Surrogate-model predictions

compound & functional & interface separation energy [J m-2] \\
\hline
R-3m CdCN2(11-20) on Pbcn MgTe2O5(010) & surrogate r²SCAN+rVV10 & 0.87 \\
tetragonal TaMoN(001) on top of rock-salt ThP(100) & surrogate r²SCAN+rVV10 & 1.34 \\